Estimates for ideal, clean interfaces

crystal & theory & remark & work of separation (WoS) [J/m^2] \\
\hline
CoSi$_{2}$(111) on GaP(111)A & estimated r2SCAN+rVV10 & this method failed a lab check: work of separation & 1.64 \\
LuIr$_{2}$(110) on CsAuCl$_{3}$(112) & estimated r2SCAN+rVV10 & this method failed a lab check: work of separation & 2.56 \\